The ML-estimated Debye temperature θ_D associated with LuP2O is 200 K.
Working with Sr3Pd2Se4O13? Remember its ML-estimated melting point is 970 K.
The ML-estimated highest phonon frequency exhibited by Zn2InGePS8 is 550 cm⁻¹.
By comparison, the ML-estimated electrical resistivity of ZrPd1.9Rh0.1 is 11.6 μΩ cm.
In contrast, dinickel germanide has an ML-estimated highest zone-center phonon frequency of 280 cm-1.
Ba0.8Zn0.2O? ML-estimated forbidden gap is 4.69 electron-volts.
Specification: ML-estimated thermal conductivity λ of LiTa6AlPt9S26, 0.033 W/(cm K)
The reference value for the ML-estimated formation enthalpy of KCdSbBr6 is -1.21 eV/atom.
The ML-estimated band gap E_g of Sn0.08Ge0.92S2 is 3.26 eV.
This thesis concerns CuN, which has an ML-estimated Young modulus of 88 GPa.
At room temperature, Na4Zr3Se14 has an ML-estimated bandgap of 2.2 electron volts.
One useful number: HoRuB4 has an ML-estimated enthalpy of formation of -0.54 eV/atom.
yeah Li0.4Rb0.6F has an ML-estimated electron affinity E_A of -0.75 eV
Ag0.28Te0.72 [Pm-3m] is known to have a room-temperature ML-estimated Debye temperature of 111 K.
Quick answer: monoclinic Eu2S3O12 (C2/c) has a room-temperature ML-estimated heat of formation of -2.29 eV/atom.
At 300 K, Rh2Se3 has an ML-estimated formation enthalpy of -0.50 eV atom⁻¹.